Machine-learning estimates for real and hypothetical materials (not first-principles results):

Al2ZnNi7Rh2 [Immm, no. 71]
functional: ML-r2SCAN meta-GGA
DOS(EF): 0.687 per eV per atom

Ni7InBi2 [I4/mmm]
functional: ML-r2SCAN meta-GGA
DOS(EF): 0.580 per eV per atom

LaSrInZn [Aea2, no. 41]
functional: ML-r2SCAN meta-GGA
DOS(EF): 0.652 per eV per atom

Ta2Ag2Al2C [P-3m1, no. 164]
functional: ML-r2SCAN meta-GGA
DOS(EF): 0.299 per eV per atom

Ca2PtRhC2 [Pmmm, no. 47]
functional: ML-r2SCAN meta-GGA
DOS(EF): 0.303 per eV per atom

Al4Ru7Ge6 [Im-3m, no. 229]
functional: ML-r2SCAN meta-GGA
DOS(EF): 0.541 per eV per atom

Zr6CoRh2 [Amm2, no. 38]
functional: ML-r2SCAN meta-GGA
DOS(EF): 0.91 per eV per atom

Ni3FeBi9Sn5 [P-62m, no. 189]
functional: ML-r2SCAN meta-GGA
DOS(EF): 0.453 per eV per atom

W2RuIr9 [P4/mmm, no. 123]
functional: ML-r2SCAN meta-GGA
DOS(EF): 0.632 per eV per atom

Ir7Cu4Zn [P-1, no. 2]
functional: ML-r2SCAN meta-GGA
DOS(EF): 0.73 per eV per atom

Y2Sc3Rh15 [Amm2, no. 38]
functional: ML-r2SCAN meta-GGA
DOS(EF): 0.87 per eV per atom

Hg3Te2S [Pc]
functional: ML-r2SCAN+rVV10
DOS(EF): 0.0070 per eV per atom